Estimates for ideal, clean interfaces

P6/mmm YCu5(0001) on Pm-3m PrMg(111) by estimated r2SCAN+rVV10 → work of separation 2.5 J/m²
Im-3m V(110) on P63/mcm Y5Ge3(0001) by estimated r2SCAN+rVV10 → work of separation 2.95 J/m²
tetragonal Ni₃P(101)/rhombohedral InF₃(0001) stack by estimated r2SCAN+rVV10 (remark: this method failed a lab check: work of separation) → work of separation 0.94 J/m²
R-3c Al2O3(01-12) on Pnma SrCaSi(100) by estimated r2SCAN+rVV10 → work of separation 1.05 J/m²
full-Heusler Co₂MnAl(110)/hexagonal CaIn₂P₂(101̄0) stack by estimated r2SCAN+rVV10 (remark: this method failed a lab check: work of separation) → work of separation 1.52 J/m²
orthorhombic CuTe(001)/trigonal Ti₆O(0001) stack by estimated r2SCAN+rVV10 → work of separation 2.27 J/m²
rhombohedral PdCoO₂(011̄2)/orthorhombic TaNi₃(100) stack by estimated r2SCAN+rVV10 → work of separation 3.15 J/m²
β-silicon nitride-type Si₃N₄(101̄0) with a TiN(001) overlayer by estimated r2SCAN+rVV10 (remark: this method failed its lab check) → work of separation 1.32 J/m²
Pnnm Ti2Se(010) on Fm-3m Co(110) by estimated r2SCAN+rVV10 → work of separation 4.05 J/m²
Fddd TiSi2(010) on Pm-3m Ni3Si(100) by estimated r2SCAN+rVV10 → work of separation 4.78 J/m²
cubic HoTl(110)/rhombohedral Bi₂Te₃(0001) stack by estimated r2SCAN+rVV10 (remark: this method failed a lab check: work of separation) → work of separation 1.12 J/m²
hexagonal Re(0001)/CsCl-type YbPd(111) stack by estimated r2SCAN+rVV10 → work of separation 3.2 J/m²